# Learned estimates of DFT results for known or invented materials

- intermetallic HfPdFeIn (F-43m): ML-PBEsol bulk modulus 167 GPa
- intermetallic BaSr4 (C2/m), (31-1) slab: ML-r2SCAN work function 2.54 eV
- amorphous MgO-SiO₂-TiO₂-Ta₂O₅ (molar ratio 61.1:21.1:12.6:5.3): ML-r²SCAN+rVV10 (remark: a learned potential made the glass) density 3.85 g/cm³
- olivine GeMn2S4, Ge/Mn site exchange, charge: 0: ML-r2SCAN energy to exchange two nearby atoms 1.51 eV
- Ba2AlInCo3BiO11 (P-1): ML-r²SCAN+U hole mass 11.5 m_e
- Cs2Cl (cesium chloride) (P-3m1), (0001) slab: ML-r²SCAN+rVV10 surface energy 0.13 J/m²
- I41/amd Mg2NF(001) on Pcca BiGaO3(001): ML-r²SCAN+rVV10 (remark: this method failed a lab check) work of separation 1.23 J/m²
- intermetallic FeAgAl2 (Fm-3m), neutral missing Ag atom (V_Ag), Ag-rich chemical potentials: ML-r2SCAN formation energy 0.04 eV
- TiO(NO3)2 (I212121), (012) surface, from the bulk band edges: ML-r2SCAN ionization energy 8.61 eV
- ErIr3Au2 (P6/mmm), (30-31) surface: ML-r2SCAN work function 4.67 eV
- intermetallic Ca3AgGa3 (Imm2), (010) slab: an ML model of the study of adsorption in HSE06 (starting from r²SCAN+rVV10's structures) adsorption energy of CO by HSE06 -1.02 eV
- NaZnRuO4 (sodium zinc ruthenium oxide) (Imma): ML-r²SCAN+U predicted band gap 0.94 eV
- In(101)/CoSn2(100): ML-r²SCAN+rVV10 (remark: this method failed a lab check) work of separation 1.23 J/m²
- ZnF2(110) with a TbNiSb(110) overlayer: ML-r²SCAN+rVV10 with HSE06 band edges (remark: 4f levels left out) valence offset (film less substrate) 5.22 eV
- Lu3TaO7 (C2221), Ta vacancy: an ML model of the study of a defect (r²SCAN+rVV10, against HSE06's band edges) (remark: further charges may be stable) defect's formation energy in mid-gap, under the growth that favours it 3.38 eV
- Pt3In/Ge(001) stack: ML-r²SCAN with HSE06 band edges (remark: this method failed a lab check) electron barrier 0.67 eV